# Predictions of a model fitted to DFT for materials that may not exist

We ran ML-hybrid DFT (HSE06) on a (10-10)-oriented surface of trigonal BaAl2O4 (barium monoaluminate) (No. 162) (from the bulk band edges) and found that its ionization energy is 6.5 eV.
We ran ML-hybrid DFT (HSE06) on a (0001)-oriented surface of rhombohedral ScMg2Sb3S8 (No. 166) (from the bulk band edges) and found that its ionization energy is 5.4 eV.
We ran ML-r²SCAN+U on the (101) surface of BaSiO3 (C2/c) (from the bulk band edges) and found that its ionization energy is 6.4 eV.
When a (20-1)-oriented surface of monoclinic Ba2AgP2O8 (No. 12) (from the bulk band edges) is calculated with ML-hybrid DFT (HSE06), the ionization energy is 5.6 eV.
When a (010)-oriented surface of triclinic Cr2BaAsO10 (No. 2) (from the bulk band edges) is calculated with ML-DFT (r2SCAN), the ionization energy is 7.9 eV.
We ran ML-hybrid DFT (HSE06) on the (001) surface of CsRbMgGeTe4 (C2) (from the bulk band edges) and found that its ionization energy is 4.3 eV.
When a (10-17)-oriented surface of rhombohedral La2MgTiO6 (lanthanum magnesium titanate) (No. 148) (from the bulk band edges) is calculated with ML-hybrid DFT (HSE06), the ionization energy is 7.0 eV.
We ran ML-DFT (r2SCAN) on a (0001)-oriented surface of rhombohedral RhKO2 (No. 166) (from the bulk band edges) and found that its ionization energy is 1.7 eV.
We ran ML-hybrid DFT (HSE06) on the (110) surface of CaMnO4 (P-1) (from the bulk band edges) and found that its ionization energy is 7.1 eV.
When a (010)-oriented surface of orthorhombic AlY2N3 (No. 71) (from the bulk band edges) is calculated with ML-DFT (r2SCAN), the ionization energy is 3.3 eV.
We ran ML-hybrid DFT (HSE06) on a (001)-oriented surface of tetragonal CuGaS2 (copper gallium disulfide) (No. 115) (from the bulk band edges) and found that its ionization energy is 5.2 eV.
When a (010)-oriented surface of olivine-type Ca2GeS4 (from the bulk band edges) is calculated with ML-hybrid DFT (HSE06), the ionization energy is 6.4 eV.